* LaB6(111) covered by Ni(001): ML-r2SCAN+rVV10 film–substrate separation 1.49 Å
* Mo(110) on CaCO3(10−14) (calcite structure): ML-r2SCAN+rVV10 film–substrate separation 2.19 Å
* HfSi2(101) covered by Ba(110): ML-r2SCAN+rVV10 film–substrate separation 2.15 Å
* Nb2C(01−12) covered by Mo(110): ML-r2SCAN+rVV10 film–substrate separation 1.95 Å